ML-r2SCAN+rVV10 gives orthorhombic CoSr<sub>2</sub>Se<sub>3</sub> (space group Pnma, orthorhombic) (evaluated at temperature T = 300 K) an isotopically pure lattice thermal conductivity of 2.0 W/m·K.
ML-r2SCAN+rVV10 with HSE06 band edges gives a Nb<sub>3</sub>Te(110) (Pm-3n)/AlInAs<sub>2</sub>(100) (P-4m2) [zincblende (110)] Schottky contact (remark: this method failed a lab check) an electron Schottky barrier of 0.6 eV.
ML-DFT (r2SCAN) gives Os<sub>3</sub>Sn on an a-HfO<sub>2</sub> substrate, with 7 O/nm² at the interface (remark: a learned potential made the glass; this method failed a lab check) a metal gate effective work function of 5.0 eV.
ML-r2SCAN with HSE06 band edges predicts that ZrRh3 on β-Ga2O3(-201) (remark: this method failed a lab check) has an electron Schottky barrier of 0.1 eV.
ML-DFT (r2SCAN) predicts that Ir dissolved in Al at 400 K has a segregation free energy at grain boundaries (ΔF<sub>seg</sub>) of -0.6 eV.
ML-r2SCAN+U gives a neutral O vacancy in Cd(OH)Cl (space group R3m) (O-rich) a formation energy E<sub>f</sub> of 3.4 eV.
ML-DFT (PBEsol) predicts that the (001) surface of CaY2GaO (space group P4/mmm) has a workfunction of 2.7 eV.
ML-r2SCAN+rVV10 predicts that amorphous K72Si16Hf12 oxide (remark: a learned potential made the glass) has an elastic modulus of 35 GPa.
ML-hybrid DFT (HSE06) gives calcium-site yttrium in orthorhombic potassium calcium fluoride (KCaF<sub>3</sub>) (space group Pnma, orthorhombic) (remark: further charges may be stable) a (1+/0) level relative to the valence band maximum of 8.3 eV.
ML-DFT (r2SCAN) gives a (111) slab of monoclinic Mg<sub>7</sub>Pt<sub>4</sub>Y<sub>3</sub> (space group C2/m, monoclinic) a surface energy γ of 1.1 J m⁻².
ML-r2SCAN with HSE06 band edges predicts that a vacancy on the rubidium sublattice in triclinic RuKRbF<sub>6</sub> (space group P1, triclinic) (Δμ at the growth limit of lowest defect ΔH<sub>f</sub>) (remark: further charges may be stable) has an E<sub>form</sub> (E<sub>F</sub> at midgap) of 0.5 eV.
ML-r2SCAN+rVV10 gives a-As–Se–S (24 at.% As, 9 at.% Se and 67 at.% S) (remark: a learned potential made the glass) an elastic modulus of 12 GPa.